Estimated by a model fitted to DFT

compound & theory & remark & work of separation [J/m²] \\
\hline
Ir(100) [Fm-3m]/Ta$_3$S$_2$(010) [Aem2] & ML-predicted r²SCAN+rVV10 & - & 1.8 \\
Pm(0001) [P6$_3$/mmc]/Pd$_4$Se(001) [P-42$_1$c] & ML-predicted r²SCAN+rVV10 & - & 4 \\
La(001)/Si-ended V$_3$Si(111) (A15 structure) interface & ML-predicted r²SCAN+rVV10 & this method has passed no lab check, and failed one on pairs that react & 2.8 \\
GdGaO$_3$(100) [Pnma]/Si(110) [Fd-3m] & ML-predicted r²SCAN+rVV10 & - & 2 \\
PrCd(100) [Pm-3m]/InBi(001) [P4/nmm] & ML-predicted r²SCAN+rVV10 & - & 1.7 \\
Ca(001) on CaO(110) (rock salt structure) & ML-predicted r²SCAN+rVV10 & this method failed a lab check: a work of adhesion's change between two substrates & 1.4 \\
YAg(110) [Pm-3m]/AlInAs$_2$(112) [P-4m2] [zincblende (110)] & ML-predicted r²SCAN+rVV10 & this method failed a lab check: work of separation & 1.8 \\
YCuO$_2$(11-22) [P6$_3$/mmc]/PbS(100) [Fm-3m] & ML-predicted r²SCAN+rVV10 & - & 0.8 \\
NdPt$_2$(110) [Fd-3m]/MnAs(10-10) [P6$_3$/mmc] & ML-predicted r²SCAN+rVV10 & - & 2.4 \\
TmTl(100) [Pm-3m]/Pd(100) [Fm-3m] & ML-predicted r²SCAN+rVV10 & - & 4.4 \\
Pt(111)/TiSi(210) (FeB structure) interface & ML-predicted r²SCAN+rVV10 & this method has passed no lab check, and failed one on pairs that react & 4.3 \\
Nb$_5$B$_6$(010) [Cmmm]/IrO$_2$(110) [P4$_2$/mnm] & ML-predicted r²SCAN+rVV10 & - & 5.2 \\